| formula | symmetry | method | result |
|---|---|---|---|
| AuCuCaSr | Amm2 | ML-r2SCAN | ħω_p 4.38 eV |
| IrCeGe3 | I4mm | ML-r2SCAN | ħω_p 2.63 eV |
| ScRe2O6 | P21/c | ML-r2SCAN | ħω_p 2.09 eV |
| MoCoSe4 | Cm | ML-r2SCAN+rVV10 | ħω_p 1.29 eV |
| Os3TiB8 | P63/mmc | ML-r2SCAN | plasma energy ħω_p (r2SCAN) 4.83 eV |
| Zn4Ag2Pd2Ca3 | P-3m1 | ML-r2SCAN | ħω_p 5.21 eV |
| ZnTi4Hf6GeN8 | P-3m1 | ML-r2SCAN | plasma energy ħω_p (r2SCAN) 3.28 eV |
| BaCa2Pt2Zn2Si4 | P-3m1 | ML-r2SCAN, from the Fermi surface | average plasma frequency 4.22 eV |
| Zn11Mn33Sc4Si4 | C2/m | ML-r2SCAN | ħω_p 1.36 eV |
| PrPdCd | P-62m | ML-r2SCAN | ħω_p 3.47 eV |
| MnBaN3 | Cmcm | ML-r2SCAN | plasma energy ħω_p (r2SCAN) 1.67 eV |
| Mg2Ir3OSn4 | P63/mmc | ML-r2SCAN | ħω_p 3.93 eV |
| Ga3PdLa2 | Cm | ML-r2SCAN | ħω_p 2.83 eV |
| In4CuBaMg2 | Amm2 | ML-r2SCAN | ħω_p 4.18 eV |
| Pd4Ni4V3MnY | I-4m2 | ML-r2SCAN | ħω_p 2.37 eV |
| Ag2PdLa6 | Amm2 | ML-r2SCAN | ħω_p 2.15 eV |
| Sn7CrMn7Mg7S30 | C2/m | ML-r2SCAN | ħω_p 0.73 eV |
| PtAg5Ni3Ga12Sr2 | P2/m | ML-r2SCAN | ħω_p 4.65 eV |
| Sn3Pt2La | I4/mmm | ML-r2SCAN | ħω_p 4.03 eV |
| OZrRu | Cmcm | ML-r2SCAN | ħω_p 4.27 eV |
| AuNi2La6 | Immm | ML-r2SCAN | ħω_p 1.91 eV |
| SnBeCu6S8 | F-43m | ML-r2SCAN+rVV10 | ħω_p 3.01 eV |
| Cs2NiCu | R3m | ML-r2SCAN+rVV10 | ħω_p 2.48 eV |
| AuCoRh2 | P4/mmm | ML-r2SCAN | ħω_p 6.13 eV |
| Rh8PtPd7Ti8 | Imma | ML-r2SCAN | ħω_p 2.82 eV |
| Co2TiY | P4/mmm | ML-r2SCAN | ħω_p 4.09 eV |
| Zn4Hf3Sc | P-4m2 | ML-r2SCAN | ħω_p 2.88 eV |
| Ga3V2Nb3 | P1 | ML-r2SCAN | ħω_p 1.99 eV |
| Sm2Si5PdPt2 | R3 | ML-r2SCAN | ħω_p 3.26 eV |
| CoFeLa2Ge2C | P63/mmc | ML-r2SCAN | ħω_p 1.72 eV |
| Ir6Sc2As3 | P-62m | ML-r2SCAN | ħω_p 2.54 eV |
| Pd3Cu2Cd2ScHf4 | Amm2 | ML-r2SCAN | ħω_p 3.02 eV |